Output of a DFT surrogate for known or invented materials (not first-principles results):

Cd(0001)/ML BiOBr junction
functional: ML-r²SCAN+rVV10
unrelaxed work of separation: 0.33 J/m²

Nb₂CS₂/ML GeS junction
functional: ML-r²SCAN+rVV10
unrelaxed work of separation: 0.35 J/m²

Ti₃C₂Cl₂/ML WSSe (S side down) junction
functional: ML-r²SCAN+rVV10
unrelaxed work of separation: 0.29 J/m²

monolayer InSe on Ti3C2Cl2
functional: ML-r²SCAN+rVV10
unrelaxed work of separation: 0.22 J/m²

monolayer Sb2Te3 on Pd(100)
functional: ML-r²SCAN+rVV10
unrelaxed work of separation: 2.36 J/m²

NbSe₂/ML Sb₂Te₃ junction
functional: ML-r²SCAN+rVV10
unrelaxed work of separation: 0.31 J/m²

monolayer PdSe2 on VTe2
functional: ML-r²SCAN+rVV10
unrelaxed work of separation: 0.27 J/m²

HfSiS/ML h-BN junction
functional: ML-r²SCAN+rVV10
unrelaxed work of separation: 0.28 J/m²

Ti₃C₂Cl₂/ML BiOCl junction
functional: ML-r²SCAN+rVV10
unrelaxed work of separation: 0.21 J/m²

Ir(110)/ML MoSe₂ junction
functional: ML-r²SCAN+rVV10
unrelaxed work of separation: 1.62 J/m²

As(011̄2)/ML MoSi₂N₄ junction
functional: ML-r²SCAN+rVV10
unrelaxed work of separation: 0.32 J/m²

Ti(101̄1)/ML MoS₂ junction
functional: ML-r²SCAN+rVV10
unrelaxed work of separation: 3.86 J/m²

monolayer α-In2Se3 (tetrahedral In down) on Al(110)
functional: ML-r²SCAN+rVV10
unrelaxed work of separation: 0.71 J/m²

V(110)/ML GeSe junction
functional: ML-r²SCAN+rVV10
unrelaxed work of separation: 4.86 J/m²

monolayer ZrS2 on TiTe2
functional: ML-r²SCAN+rVV10
unrelaxed work of separation: 0.26 J/m²

monolayer MoS2 on TiSe2
functional: ML-r²SCAN+rVV10
unrelaxed work of separation: 0.28 J/m²

Rh(111)/ML Bi₂Se₃ junction
functional: ML-r²SCAN+rVV10
unrelaxed work of separation: 1.67 J/m²

NbSe₂/ML α-In₂Se₃ (octahedral In down) junction
functional: ML-r²SCAN+rVV10
unrelaxed work of separation: 0.24 J/m²

monolayer ZrS3 on Ag(100)
functional: ML-r²SCAN+rVV10
unrelaxed work of separation: 0.77 J/m²

ZrSiS/ML WS₂ junction
functional: ML-r²SCAN+rVV10
unrelaxed work of separation: 0.30 J/m²

ZrTe₂/ML ZrS₃ junction
functional: ML-r²SCAN+rVV10
unrelaxed work of separation: 0.27 J/m²

VSe₂/ML ZrS₂ junction
functional: ML-r²SCAN+rVV10
unrelaxed work of separation: 0.26 J/m²

As(0001)/ML SnSe junction
functional: ML-r²SCAN+rVV10
unrelaxed work of separation: 0.37 J/m²

RuO₂(110)/ML GaTe junction
functional: ML-r²SCAN+rVV10
unrelaxed work of separation: 0.40 J/m²

CoSi₂(110)/ML phosphorene junction
functional: ML-r²SCAN+rVV10
unrelaxed work of separation: 1.93 J/m²

Mg(0001)/ML GaTe junction
functional: ML-r²SCAN+rVV10
unrelaxed work of separation: 0.23 J/m²

PdTe₂/ML GeS junction
functional: ML-r²SCAN+rVV10
unrelaxed work of separation: 0.34 J/m²

Ru(112̄0)/ML Bi₂Te₃ junction
functional: ML-r²SCAN+rVV10
unrelaxed work of separation: 4.07 J/m²

Al(111)/ML MoSi₂N₄ junction
functional: ML-r²SCAN+rVV10
unrelaxed work of separation: 0.32 J/m²

Sb(0001)/ML SnS₂ junction
functional: ML-r²SCAN+rVV10
unrelaxed work of separation: 0.28 J/m²

Mo(111)/ML SnSe₂ junction
functional: ML-r²SCAN+rVV10
unrelaxed work of separation: 6.47 J/m²

monolayer GeS on 1T-TaS2
functional: ML-r²SCAN+rVV10
unrelaxed work of separation: 0.33 J/m²